Machine-learning estimates, not calculations

* h-boron nitride, Beᵢ–Ti_{B} center: estimated HSE complex binding energy for neutral defects (> 0 is attractive) 1.45 eV
* theta-aluminum(III) oxide, Ga_{Al}–Ag_{Al} center: ML-predicted HSE complex binding energy for Ag_{Al}⁰ + Ga_{Al}⁰ → (Ag_{Al}–Ga_{Al})⁰ (> 0 is attractive) 0.03 eV
* β-Ga2O3 in C2/m, Mg on Ga's site next to Ta on Ga's site: ML-predicted HSE complex binding energy for Mg_{Ga}⁻ + Ta_{Ga}⁺ → (Mg_{Ga}–Ta_{Ga})⁰ (> 0 is attractive) 0.51 eV
* monoclinic hafnium(IV) oxide in P2₁/c, Nb_{Hf}–F_{O} center: surrogate HSE complex binding energy for neutral defects (> 0 is attractive) 1.45 eV
* GaN (gallium mononitride), Mg_{Ga}–K_{Ga} center: surrogate HSE complex binding energy for K_{Ga}⁺ + Mg_{Ga}⁻ → (K_{Ga}–Mg_{Ga})⁰ (> 0 is attractive) 0.82 eV
* zircon-type hafnium(IV) silicate, Sc_{Si}–P_{Si} center: surrogate HSE complex binding energy for Fermi level at the conduction band minimum (> 0 is attractive) -1.27 eV
* ZnO (zinc monoxide), Cᵢ–Ag_{Zn} center: ML-estimated HSE complex binding energy for Ag_{Zn}⁻ + Cᵢ⁺ → (Ag_{Zn}–Cᵢ)⁰ (> 0 is attractive) 1.19 eV
* wurtzite beryllium monoxide in P6₃mc, V_{Be}–Hf_{Be} center: ML-predicted HSE complex binding energy for Hf_{Be}⁰ + V_{Be}²⁻ → (Hf_{Be}–V_{Be})²⁻ (> 0 is attractive) 0.9 eV
* ordered Hf₀.₅Zr₀.₅O₂ in Pc, Li_{Hf}–C_{O} center, ordered alloy structure: estimated HSE complex binding energy for neutral defects (> 0 is attractive) 7.84 eV
* 3C-carborundum in F4̄3m, Pd_{C}–Be_{Si} center: surrogate HSE complex binding energy for Be_{Si}⁻ + Pd_{C}⁰ → (Be_{Si}–Pd_{C})⁻ (> 0 is attractive) 2.84 eV
* AlN (aluminium nitride), Zn_{Al}–La_{Al} center: estimated HSE complex binding energy for neutral defects (> 0 is attractive) 0.5 eV
* α-quartz SiO2 in P3221, vacancy of O next to interstitial K: ML-predicted HSE complex binding energy for Fermi level at the conduction band minimum (> 0 is attractive) 0.83 eV